Estimated by a model fitted to DFT

ML-hybrid DFT (HSE06) run on HfO2 (Pca21), Be on Hf's site next to interstitial Fe (remark: shallow levels aren't counted) finished: (2-/4-) charge transition level above the VBM = 5.78 eV